Estimated by a model fitted to DFT

ML-predicted HSE06 gives a single Pd atom replacing Ge next to the N_Ge substitutional defect in germanium (remark: shallow levels aren't counted) a CBM-referenced depth of ε(0/-1) of 0.49 eV. surrogate HSE06 gives O at a site normally held by Zr and Sn on the Zr sublattice side by side in monoclinic ZrO2 [P21/c] (remark: shallow levels aren't counted) a transition level above valence band (0/-1) of 3.27 eV. ML-HSE06 gives Ga on Hf's site next to interstitial O in HfZrO4 [Pc] (an ordered alloy) an equilibrium binding energy at the host's own trapped hole's level of 0.74 eV. ML-r2SCAN predicts that the 0 state of Al_i in C (diamond-cubic) has a kinetic barrier to long-range diffusion of 1.51 eV. ML-HSE06 gives the Si_Al-Be_i complex in wurtzite AlN a complex binding energy, Si_Al(+1) + Be_i(+2) → Si_Al–Be_i(+3) of -1.16 eV. ML-HSE06 gives the nearest-neighbour pair of N on the Si sublattice and the Pd_Si substitutional defect in Si-I an association energy for N_Si(0) + Pd_Si(-1) → N_Si–Pd_Si(-1) of 1.78 eV. estimated r2SCAN predicts that Ti migration by the vacancy mechanism in ZnSe [F-43m] (zinc-blende, on Zn's site, paired with a vacancy of Zn, charge 0) has a hopping barrier for long-range diffusion of 1.53 eV. ML-predicted HSE06 predicts that a nearest-neighbor pair of an extra, interstitial Al atom and a Sb atom occupying an Al site in zinc-blende AlAs [F-43m] has a binding energy (Fermi level at the conduction band's bottom) of 0.87 eV. estimated HSE06 predicts that B occupying one Ge site paired with the Sn-on-Ge substitution at nearest-neighbour distance in α-quartz GeO2 [P3121] has an energy lowering upon pairing, B_Ge(0) + Sn_Ge(0) → B_Ge–Sn_Ge(0) of 0.29 eV. surrogate HSE06 gives an indium atom occupying a tungsten site paired with an oxygen interstitial in 2H-WS2 [P63/mmc] a fixed-charge binding energy for In_W(-1) + O_i(0) → In_W–O_i(-1) of 0.13 eV. ML-estimated HSE06 gives the 1NN complex of an interstitial C atom with the K_i defect in monoclinic HfO2 [P21/c] an energy gain upon C_i(+2) + K_i(+1) → C_i–K_i(+3) of -0.03 eV. surrogate r2SCAN predicts that Ag hopping via vacancies in TaC [Fm-3m] (rock-salt, on C's site, paired with a vacancy of C) has a hopping barrier for long-range diffusion of 4.24 eV.